Properties predicted by machine learning (not first-principles results):

ML-r2SCAN+rVV10 with HSE06 band edges run on CsBr(110) [Pm-3m] grown on RuAl2(111) [Fddd] finished: band offset VBM(CsBr) − VBM(RuAl2) = -4.0 eV